According to ML-r²SCAN, tetragonal Ru15In2Zr12Mg5La4 (space group P4/mmm, No. 123) has an absorption of a small sphere in water (700 to 1350 nm) of 4.71 μm²/μm³.

According to ML-r2SCAN+SOC, La3PaS7 (space group Cmcm) has a valence spin splitting coefficient α of 0.0000 eV Å.

According to ML-r²SCAN, cubic ZnNd3O (space group Pm-3m, No. 221) has a vibrational free energy (600 K) of -194 meV/atom.

According to ML-r²SCAN, tetragonal Ta3Ge (space group P42/n, No. 86) has a vibrational free energy (100 K) of 24.7 meV/atom.

At the ML-r²SCAN level, trigonal BeBaGeO4 (space group P31c, No. 159) shows a vibrational free energy (600 K) of -38 meV/atom.

According to ML-r2SCAN+SOC, Na2HfMn2O6 (space group C2/m) has a valence spin splitting of 0.00 meV.

According to ML-r2SCAN with HSE06 band edges, Al substituting for Sn (Al_Sn) in kesterite-type copper magnesium tin selenide (remark: further charges may be stable) has a transition level below conduction band (0/-1) of 0.96 eV.

According to ML-r²SCAN, orthorhombic La2SrO4 (space group Cmcm, No. 63) (at 300 K) has a median speed (heat carriers) of 2.56 km/s.